# Machine-learning estimates for materials that may not exist

compound; space group; system; theory; remark; result
C5H8Cu2N4; Pna21; 300 K; ML-r²SCAN; -; lattice thermal conductivity κ_pure of isotopically pure material 1.10 W m⁻¹ K⁻¹
In0.5Al0.3125Ga0.1875P/Al0.5Ga0.5As0.75Sb0.25 interface, (001) orientation, at the in-plane lattice constant of GaAs; -; -; ML-HSE06 with spin–orbit coupling; this method failed a lab check; conduction-band offset (Al0.5Ga0.5As0.75Sb0.25 minus In0.5Al0.3125Ga0.1875P) 0.09 eV
ZrAlGaO5; Cmcm; -; ML-r²SCAN, quasi-harmonic to first order; -; r²SCAN orientation-averaged coefficient of linear thermal expansion at 300 K 4.4 ppm/°C
a-Ta2O5-TiO2-Nb2O5 (molar ratio 37.5:52.9:9.6); -; -; ML-r²SCAN+rVV10; a learned potential made the glass; formation energy E_f -3.09 eV atom⁻¹
Na5Nd4Si4O16F; I-4; antisite F on the O sublattice (F_O), at the chemical potential limit most favorable to the defect; ML-r²SCAN with HSE06 band edges; further charges may be stable; formation energy with the Fermi level at midgap -0.31 eV
C7H8N2Ag4S; P-1; -; ML-r²SCAN+rVV10; -; hole effective mass 2.16 m_e
amorphous Ba54Zr29Al17 oxide; -; -; ML-r²SCAN; a learned potential made the glass; static k value 15.7
Sr (111)/GeO2 (101) (rutile type) interface; -; -; ML-r²SCAN+rVV10 with HSE06 band edges; -; electron injection barrier 0.24 eV